# A fitted model's guesses for possibly hypothetical materials (not calculations)

With ML-r2SCAN+rVV10, we obtain for caesium chloride (Pm-3m, cubic) a highest longitudinal phonon frequency at gamma of 170 cm-1.

With ML-r2SCAN, we obtain for HfVMn4 (R3m) a states at Fermi level with spin-orbit coupling of 0.73 per eV per atom.

With ML-r2SCAN+rVV10, we obtain for La5SnTe8 (I-4) a highest plasma frequency of 1.60 eV.

With ML-r2SCAN, we obtain for Ga₂Zn₄Al₄Mg₈Y₉ (P1, triclinic) a states at the Fermi level of 0.475 per eV per atom.